Q: What does ML-r2SCAN give for PtHgSn [#216]?
A: The theoretical density is 12.8 g/cm³.